Estimates for ideal, clean interfaces

ML-r²SCAN+rVV10 gives cubic NiMnSb(111) on tetragonal InBi(102) a work of interfacial separation of 1.7 J m⁻². ML-r²SCAN+rVV10 predicts that MoSi2-type OsAl2(001) on rhombohedral AgScO2(0001) has a work of interfacial separation of 2.7 J m⁻². ML-r²SCAN+rVV10 gives B2 VTc(100) on orthorhombic Hf3AlN(021) a work of interfacial separation of 5.4 J m⁻². ML-r²SCAN+rVV10 gives Im-3m Ta(110) on P3221 CaIr2P2(10-10) (remark: this method failed a lab check: work of separation) a work of interfacial separation of 2.7 J m⁻². ML-r²SCAN+rVV10 gives the La(001)–MoSi2(110) (molybdenum disilicide type) interface (remark: this method has passed no lab check, and failed one on pairs that react) a work of separation (WoS) of 2.6 J m⁻². ML-r²SCAN+rVV10 gives P-62m Pd2Si(0001) on Fdd2 Ba3P4(110) (remark: this method failed a lab check: work of separation) a work of interfacial separation of 1.4 J m⁻². ML-r²SCAN+rVV10 predicts that cubic NiAl(110) on tetragonal Nb5Si3(110) has a work of interfacial separation of 3.6 J m⁻². ML-r²SCAN+rVV10 gives TiAl(101) on Ru-ended RuSi(111) (caesium chloride structure) (remark: this method has passed no lab check, and failed one on pairs that react) a work of separation (WoS) of 4 J m⁻². ML-r²SCAN+rVV10 predicts that L12 VRh3(110) on rhombohedral Sb2Te3(0001) (remark: this method failed a lab check: work of separation) has a work of interfacial separation of 2.2 J m⁻². ML-r²SCAN+rVV10 gives B2 TiTc(100) on fluorite ThO2(110) (remark: this method failed a lab check: work of separation) a work of interfacial separation of 1.7 J m⁻². ML-r²SCAN+rVV10 gives hexagonal Pm(0001) on hexagonal TaB2(0001) a work of interfacial separation of 3.8 J m⁻². ML-r²SCAN+rVV10 predicts that Fm-3m Pt(111) on I4/mmm In(001) has a work of interfacial separation of 3.1 J m⁻². ML-r²SCAN+rVV10 predicts that hexagonal Mg(0001) on monoclinic ZnAs2(100) (remark: this method failed a lab check: work of separation) has a work of interfacial separation of 0.8 J m⁻². ML-r²SCAN+rVV10 gives orthorhombic RuB2(100) on anti-ThCr2Si2-type Gd2BiO2(001) a work of interfacial separation of 2.9 J m⁻². ML-r²SCAN+rVV10 gives fcc Au(110) on cubic Yb(100) a work of interfacial separation of 3.2 J m⁻². ML-r²SCAN+rVV10 predicts that Fm-3m Co(111) on I4/mmm K2UO4(001) (remark: this method failed a lab check: work of separation) has a work of interfacial separation of 0.4 J m⁻². ML-r²SCAN+rVV10 predicts that P4/nmm SnO(001) on I-4 ZnAl2Se4(100) has a work of interfacial separation of 0.2 J m⁻². ML-r²SCAN+rVV10 predicts that rhombohedral As(0001) on cubic ScPt3(111) has a work of interfacial separation of 1.9 J m⁻². ML-r²SCAN+rVV10 predicts that palmierite-type Ba3V2O8(0001) on cubic AlAs(110) has a work of interfacial separation of 0.4 J m⁻². ML-r²SCAN+rVV10 predicts that cubic Pd13Te3(111) on hexagonal Be(10-11) has a work of interfacial separation of 3.7 J m⁻². ML-r²SCAN+rVV10 predicts that cubic Yb(111) on L10 NbIr(110) has a work of interfacial separation of 2.7 J m⁻². ML-r²SCAN+rVV10 predicts that orthorhombic CaAg(010) on tetragonal Sr3Ti2O7(001) (remark: this method failed a lab check: work of separation) has a work of interfacial separation of 1.1 J m⁻². ML-r²SCAN+rVV10 gives tetragonal Zr5Te4(110) on rhombohedral InF3(01-12) (remark: this method failed a lab check: work of separation) a work of interfacial separation of 1 J m⁻². ML-r²SCAN+rVV10 predicts that P4132 Nb3Al2C(110) on Pnma ThS2(011) (remark: this method failed a lab check: work of separation) has a work of interfacial separation of 2.1 J m⁻². ML-r²SCAN+rVV10 predicts that α-Ga(001) on hexagonal Ru(0001) has a work of interfacial separation of 3.5 J m⁻². ML-r²SCAN+rVV10 gives Pbcn V2C(111) on P4/nmm Ta2Se(001) a work of interfacial separation of 1.9 J m⁻². ML-r²SCAN+rVV10 predicts that rhombohedral Sb(0001) on tetragonal Ta2B(101) has a work of interfacial separation of 2.6 J m⁻². ML-r²SCAN+rVV10 gives cubic SrHg(100) on Cu3Au-type PaIr3(110) a work of interfacial separation of 3.1 J m⁻². ML-r²SCAN+rVV10 gives monoclinic TaS3(10-2) on hexagonal Ti(10-11) a work of interfacial separation of 3.5 J m⁻². ML-r²SCAN+rVV10 predicts that fcc Pb(111) on cubic InAs(100) (remark: this method failed a lab check: work of separation) has a work of interfacial separation of 0.8 J m⁻². ML-r²SCAN+rVV10 predicts that hexagonal Sm(0001) on trigonal NiTe2(0001) has a work of interfacial separation of 2.3 J m⁻². ML-r²SCAN+rVV10 gives CsCl-type SmRh(100) on CsCl-type TlCl(100) (remark: this method failed a lab check: work of separation) a work of interfacial separation of 1.3 J m⁻².